Machine-learning estimates, not calculations

interface between Ca(001) and ZrO2(100) (polar orthorhombic hafnia type) by estimated r2SCAN+rVV10 (remark: this method failed a lab check: a work of adhesion's change between two substrates) → interface separation energy 1.5 J/m^2
Fm-3m Be2C(111) on R-3m Ba3Nb2O8(0001) by estimated r2SCAN+rVV10 → work of separation per unit area 0.6 J/m^2
P6422 TaSi2(0001) on Cmc21 Mg2PN3(100) by estimated r2SCAN+rVV10 (remark: this method failed a lab check: work of separation) → work of separation per unit area 1.4 J/m^2
Mo3Si(110) deposited on PdCoO2(0001) by estimated r2SCAN+rVV10 → work of separation per unit area 5.3 J/m^2
ScS(100) deposited on BaSiN2(010) by estimated r2SCAN+rVV10 (remark: this method failed a lab check: work of separation) → work of separation per unit area 0.3 J/m^2
Im-3m Nb(110) on Fm-3m CaSe(100) by estimated r2SCAN+rVV10 (remark: this method failed a lab check: work of separation) → work of separation per unit area 1.1 J/m^2
YNi2(111) deposited on SiO2(101) [I-42d] by estimated r2SCAN+rVV10 (remark: this method failed a lab check: work of separation) → work of separation per unit area 3.3 J/m^2
Fd-3m YPt2(111) on R-3 CrCl3(0001) by estimated r2SCAN+rVV10 (remark: this method failed a lab check: work of separation) → work of separation per unit area 0.7 J/m^2